{"formula": "Ga₁₆Ge₂₅Te₃₆Se₂₃ glass", "xc": "ML-r2SCAN+rVV10", "remark": "a learned potential made the glass", "average CN": 3.0}
{"formula": "La₈Ge₂₄Sb₈Se₆₀ glass", "xc": "ML-r2SCAN+rVV10", "remark": "a learned potential made the glass", "average CN": 3.0}
{"formula": "non-crystalline Ti₆₀Zr₂₁Si₁₉", "xc": "ML-r2SCAN", "remark": "a learned potential made the glass", "average CN": 12.1}
{"formula": "amorphous Ge75Nb25", "xc": "ML-r2SCAN", "remark": "a learned potential made the glass", "average CN": 7.4}